Approximate values from a learned model.

When Hf3PdPt2In2Ga [No. 38] is calculated with ML-DFT-r2SCAN (remark: probably metallic, and in good metals electrons carry most of the heat), the minimum phonon thermal conductivity is 0.717 W/mK.
When Zr14In4Co7Sn5Bi8 [No. 11] is calculated with ML-r²SCAN+rVV10 (remark: probably metallic, and in good metals electrons carry most of the heat), the minimum phonon thermal conductivity is 0.641 W/mK.
We ran ML-DFT-r2SCAN on YPdGe2 [Cmcm] (remark: probably metallic, and in good metals electrons carry most of the heat) and found that its minimum phonon thermal conductivity is 0.649 W/mK.
We ran ML-DFT-r2SCAN on Ti2Nb3Zn3 [Pmmm] (remark: probably metallic, and in good metals electrons carry most of the heat) and found that its minimum phonon thermal conductivity is 0.92 W/mK.
We ran ML-DFT-r2SCAN on PdCu4Si [No. 12] (remark: probably metallic, and in good metals electrons carry most of the heat) and found that its minimum phonon thermal conductivity is 0.99 W/mK.
We ran ML-DFT-r2SCAN on CaLaPtGe [No. 216] (remark: probably metallic, and in good metals electrons carry most of the heat) and found that its minimum phonon thermal conductivity is 0.479 W/mK.
We ran ML-DFT-r2SCAN on Cu2Zn2Ga3 [No. 12] (remark: probably metallic, and in good metals electrons carry most of the heat) and found that its minimum phonon thermal conductivity is 0.759 W/mK.
When Ba3LaAl8 [No. 58] is calculated with ML-DFT-r2SCAN (remark: probably metallic, and in good metals electrons carry most of the heat), the minimum phonon thermal conductivity is 0.657 W/mK.